According to an ML model of the study of adsorption in HSE06 (starting from r²SCAN's structures), AlBeTi2 (110) (Fm-3m, No. 225) has an adsorption energy of COOH by HSE06 of -2.70 eV.